Surrogate-model predictions

Within estimated HSE06, interstitial K next to interstitial vanadium (V, which isn't a vacancy) in HfO2 (Pca21) is found to have a binding energy (positive if they attract) (K_i(+1) + vanadium_i(-1) → K_i–vanadium_i(0)) of 0.51 eV.